Values estimated by a neural network for materials that may not exist:

Within ML-r²SCAN, an YIr/GaN(10-10) Schottky contact is found to have an interfacial energy of 0.23 J m-2. Within ML-r²SCAN, HfMo2 on Si(001), with segregated Zn is found to have an interfacial energy of 0.38 J m-2. CoPt on 3C-SiC(001) was studied in ML-r²SCAN, where its interfacial energy equals 0.95 J m-2. Within ML-r²SCAN, a WRh3/BeTe(001) Schottky contact is found to have an interfacial energy of 1.10 J m-2. Within ML-r²SCAN, a FeAl/InAlAs2(110) Schottky contact is found to have an interfacial energy of 1.06 J m-2. a LaIr2/ZnSe(001) Schottky contact was studied in ML-r²SCAN, where its interfacial energy equals -0.34 J m-2. a Nb2AlC/InP(110) Schottky contact was studied in ML-r²SCAN, where its interfacial energy equals 0.26 J m-2. Within ML-r²SCAN, Tb on AlGaAs2(001) is found to have an interfacial energy of -3.09 J m-2. Within ML-r²SCAN, a Ni2B/GaAs(110) Schottky contact is found to have an interfacial energy of 1.30 J m-2. V2AlC on Ge(001) was studied in ML-r²SCAN, where its interfacial energy equals 0.84 J m-2. Within ML-r²SCAN, a NbIr/InAlAs2(001) Schottky contact is found to have an interfacial energy of 0.96 J m-2. Within ML-r²SCAN, a TaNi2/3C-SiC(110) Schottky contact is found to have an interfacial energy of 1.95 J m-2. a V3Ir/Cd2SeTe(001) Schottky contact was studied in ML-r²SCAN, where its interfacial energy equals 1.37 J m-2. a CuAl/AlGaN2(10-10) Schottky contact was studied in ML-r²SCAN, where its interfacial energy equals 0.99 J m-2. Within ML-r²SCAN, a HfC/CdS(0001) Schottky contact is found to have an interfacial energy of -0.43 J m-2. MoNi4 on AlP(001) was studied in ML-r²SCAN, where its interfacial energy equals 0.56 J m-2. Within ML-r²SCAN, an Y3Si5/c-BN(001) Schottky contact is found to have an interfacial energy of 3.04 J m-2. a HfN/ZnSe(110) Schottky contact was studied in ML-r²SCAN, where its interfacial energy equals 0.89 J m-2. NbSi2 on F-terminated diamond(001) was studied in ML-r²SCAN, where its interfacial energy equals -1.90 J m-2. Within ML-r²SCAN, LaTe on β-Ga2O3(-201) is found to have an interfacial energy of -2.67 J m-2. NbZn3 on H-terminated diamond(001) was studied in ML-r²SCAN, where its interfacial energy equals 1.63 J m-2. a VIr3/AlSb(001) Schottky contact was studied in ML-r²SCAN, where its interfacial energy equals 0.54 J m-2. Within ML-r²SCAN, PtGa2 on α-Ga2O3(0001) is found to have an interfacial energy of 1.28 J m-2. a CoSn2/AlGaSb2(110) Schottky contact was studied in ML-r²SCAN, where its interfacial energy equals 0.61 J m-2.